Cmce Ga(111) on Pna21 ZnGeN2(100) | ML-r2SCAN+rVV10 with HSE06 band edges (remark: this method failed a lab check) | n-type Schottky barrier height: 1.28 eV
ordered Ba<sub>2</sub>Ta<sub>1.5</sub>Nb<sub>0.5</sub>O<sub>7</sub> [Cmc2<sub>1</sub>] | ML-r²SCAN | m<sub>h</sub>: 3.9 m_e
amorphous Al43Ge35Hf22 oxide | ML-r²SCAN (remark: a learned potential made the glass) | static dielectric constant: 10.5
NaGeP<sub>2</sub>S<sub>6</sub> [P-1], (011) slab | ML-r²SCAN | surface formation energy: 0.11 J m-2
aluminum-tellurium-selenium glass (22 at.% Al, 21 at.% Te and 57 at.% Se) | ML-r2SCAN with HSE06's shift (remark: a learned potential made the glass; this method failed a lab check) | predicted optical band gap (Tauc): 1.03 eV
CaWO<sub>4</sub> (001) (scheelite structure) covered by Cr (110) | ML-r2SCAN+rVV10 with HSE06 band edges | n-type Schottky barrier height: 1.14 eV
Y<sub>2</sub>Mo<sub>3</sub>O<sub>12</sub> [Pba2], F-for-O substitution (F<sub>O</sub>) | ML-HSE (remark: further charges may be stable) | transition level ε(+/0) measured from the VBM: 4.16 eV
GaAs/In<sub>x</sub>Ga<sub>1−x</sub>As (x = 0.5) heterojunction on a (110) InP substrate | ML-HSE06 + spin-orbit coupling (remark: this method failed a lab check) | conduction band offset of In<sub>0.5</sub>Ga<sub>0.5</sub>As with respect to GaAs: -0.02 eV
monolayer MoSi2N4 on HfN(100) | ML-r2SCAN+rVV10 with HSE06 band edges (remark: this method failed a lab check) | n-type Schottky barrier height: -0.15 eV
Zr2MoSiN2 [Imm2] | ML-r²SCAN | bulk modulus B<sub>0</sub>: 224 GPa
MoO<sub>3</sub> [P-42<sub>1</sub>m], (001) slab, from the bulk band edges | ML-HSE | VBM depth below vacuum: 8.66 eV
K3Na2LiP18 [P1], Al on Na's site, in the growth that favours it most | ML-r2SCAN+rVV10 with HSE06 band edges (remark: further charges may be stable) | defect formation energy at mid-gap: 2.21 eV